Approximate values: calculated results with some random noise added.

The short answer is that the approximate r²SCAN+rVV10 unrelaxed separation energy per unit area for monolayer SnS/Ta(111) (remark: the sheet didn't stay whole) is 5.2 J/m^2.
Approximate HSE06 (Ansatz, on a learned potential's structure, coarse mesh) puts the mean segregation energy ΔE_seg per point defect for a Σ9(114) grain boundary in Cu with S for its roomy atom at 0.1 eV.
The approximate DFT-r2SCAN functional places the band line-up shift (GaP minus Si) for Pb_Si at the GaP/Si(001) heterointerface (0.84×10¹⁴ per cm²) at about 0.07 eV.
The entry for the V_{Te}–Na_{Cd} complex in cadmium telluride (CdTe) records the approximate DFT-r2SCAN binding energy ((Na_{Cd}–V_{Te})¹⁺ from Na_{Cd}¹⁻ + V_{Te}²⁺, energy cost of separating the pair) as 0.5 eV.
As for diffusion of the Co_{W}-V_{W} complex in tungsten (W), the solute-vacancy binding energy (positive = attractive) with approximate DFT-r2SCAN comes out at 0.14 eV.
The approximate DFT-r2SCAN number for the energy of segregation from the silicon interior to the interface of Mg substituting for Ge or Si at the Si0.5Ge0.5/Si(110) heterointerface (1.19×10¹⁴ per cm²) (remark: another sort of site lies lower; the alloy is an ordered stand-in) is -0.54 eV.
Note that the approximate DFT-r2SCAN energy of segregation from the germanium interior to the interface for Cu_i at the GaAs/Ge(110) heterointerface (1.46×10¹⁴ per cm²) (remark: another sort of site lies lower) is about -0.03 eV.
We report the approximate DFT-r2SCAN vacancy formation energy (VFE) for diffusion of the Mo_{Ta}-V_{Ta} complex in tantalum (Ta) (Im-3m, bcc) as 3.26 eV.
The approximate DFT-HSE06 migration energy (E_m) for three-dimensional transport for diffusion of the Zr_{Sc}-V_{Sc} complex in scandium oxide (Sc2O3) (Ia-3, bixbyite, q = -2) is 3.4 eV.
In approximate r²SCAN+rVV10 with HSE06 band edges, the electron barrier from CaFI into LaOCl associated with the LaOCl/CaFI vdW heterojunction is -0.20 eV.
The approximate DFT-r2SCAN prediction for the hole barrier from GaAs into Ge of the GaAs/Ge(001) heterointerface is about -0.65 eV.
Evaluating the E(2−/3−) - E_VBM for the Y_{Hf}–Ti_{Hf} complex in hafnon (hafnium silicate) with approximate DFT-HSE06 gives 6.71 eV.
Applied to the V_{O}–F_{O} complex in corundum (alumina), approximate DFT-r2SCAN gives the binding energy ((F_{O}–V_{O})²⁺ from F_{O}¹⁺ + V_{O}¹⁺, energy cost of separating the pair) as about -0.42 eV.
For reference, the approximate DFT-HSE06 metastable E_CBM - E(0/1−) for the V_{Al}–N_{O} complex in rhombohedral lanthanum aluminate (R-3c) is about 2.9 eV.
[approximate HSE06 + SOC] The energy change on segregation from the bulk for substitutional Al on Si site 2 (1 Ti and 4 Si neighbors) in layer 2 of the a-Ti0.50Si0.50/Si interface (sample 7) is about -1.0 eV.
The approximate r²SCAN+rVV10 result for the unrelaxed separation energy per unit area of monolayer MoS2/Mg(10-10) is about 0.08 J/m^2.
Using approximate DFT-HSE06, we find that the migration energy (E_m) for three-dimensional transport for diffusion of interstitial Si in indium phosphide (InP) (q = +2) is 1.20 eV.
Approximate r²SCAN+rVV10 with HSE06 band edges puts the hole injection barrier for monolayer WSe2/Ti(11-20) (remark: the sheet didn't stay whole; this method failed a lab check: a barrier's change between two contacts, against spectra) at 1.5 eV.
